These calculated values have been blurred a little, so none is exact.

At the approximate r²SCAN with HSE06 band edges level, the hole injection barrier for the 6H-SiC(0001)/YRh interface (remark: this method failed its lab check) is about 2.2 eV.
With exchange and correlation described by approximate r²SCAN with HSE06 band edges, the hole injection barrier for the O-terminated diamond(100)/Ti2In5 interface (remark: this method failed its lab check) is 1.72 eV.
Q: What is the approximate r²SCAN with HSE06 band edges hole injection barrier for the GaN(0001)/TiCr2 interface (remark: this method failed its lab check)? A: 2.26 eV.
Result for the GaAs(110)/Cu interface (remark: this method failed a lab check: a barrier's change between two contacts on one III–V crystal; this method failed a lab check: a barrier's change between two nitrides or other such compounds on Si or Ge), approximate r²SCAN with HSE06 band edges level, hole injection barrier: about 0.59 eV.
Question: For amorphous Al0.8Be0.2O1.4 on GaN (remark: a learned potential made the glass), what is the valence band lineup (GaN measured from Al0.8Be0.2O1.4) in approximate r²SCAN with hybrid band edges? Answer: 0.6 eV.
For I4/mcm Fe2B(001) on I4/mcm Ba3SiO5(001) (remark: this method failed a lab check: a barrier's change between two metals on one substrate), we find the approximate r²SCAN+rVV10 with HSE06 band edges hole injection barrier to be about 1.82 eV.
If approximate r²SCAN with HSE06 band edges is used for the GaN(10-10)/Mo interface (remark: this method failed its lab check), the resulting hole injection barrier is about 2.21 eV.
Q: What is the approximate r²SCAN with HSE06 band edges hole injection barrier for largely disordered NiTa in contact with amorphous ZrO2, interfacial oxygen 7 nm⁻² (remark: a learned potential made the glass; doubtful)? A: 3.45 eV.
Question: For BiSi in contact with amorphous HfO2 (remark: a learned potential made the glass; doubtful), what is the hole injection barrier in approximate r²SCAN with HSE06 band edges? Answer: about 3.58 eV.
With the approximate r²SCAN+rVV10 with HSE06 band edges functional, the hole injection barrier for a film of rutile RuO2(110) on X1-La2SiO5(010) (remark: this method failed a lab check: a barrier's change between two metals on one substrate) works out to 1.8 eV.
For reference, the approximate r²SCAN+rVV10 with HSE06 band edges hole injection barrier for single-layer WSe2 in contact with Bi(01-12) (remark: this method failed a lab check: a barrier's change between two contacts, against spectra) is about 1.02 eV.
The entry for a film of hexagonal Dy(10-10) on rhombohedral CuAlO2(01-12) (remark: this method failed a lab check: a barrier's change between two metals on one substrate; 4f levels left out) records the approximate r²SCAN+rVV10 with HSE06 band edges hole injection barrier as about 1.82 eV.
With approximate r²SCAN with HSE06 band edges, the hole injection barrier for the SiGe(100)/MoNi4 interface (remark: this method failed its lab check) is 0.5 eV.
